Machine-learning estimates:

Calculations on Li at the Zn position in LaZnAsO [P4/nmm, tetragonal] with ML-r2SCAN with HSE06 band edges (remark: further charges may be stable) yield an E(0/−) - E_VBM of 0.01 eV.
With ML-r2SCAN+rVV10, we obtain for monolayer ZrS3 on Al(110) an unrelaxed interfacial cleavage energy of 1.38 J m-2.
Calculations on an InAs/InxGa1−xAs (x = 0.375) heterostructure, coherently strained to (001)-oriented GaAs with ML-HSE06 + spin-orbit coupling (remark: this method failed a lab check) yield a conduction band step from InAs to In0.375Ga0.625As of 0.28 eV.
With ML-RPBE, we obtain for the (210) V2Co2Rh surface [P4/mbm, tetragonal] an adsorption energy of CH3 calculated with the RPBE functional of 0.17 eV.
With ML-r2SCAN with HSE06's shift, we obtain for amorphous Ta75Ti13Hf12 oxide (remark: a learned potential made the glass; this method failed a lab check) an estimated Tauc gap of 4.50 eV.
With ML-HSE, we obtain for Ag at the Cd position in CdSbS2Cl [Pnma, orthorhombic] (remark: further charges may be stable) an E(0/−) - E_VBM of 0.32 eV.
Calculations on amorphous Si79Bi14Ni7 oxynitride with 77% N with ML-r2SCAN+rVV10 (remark: a learned potential made the glass) yield an elastic modulus (E) of 172 GPa.
Calculations on the TaIr–BAs (001) interface with ML-r2SCAN with HSE06 band edges (remark: this method failed a lab check) yield an n-SBH of 1.25 eV.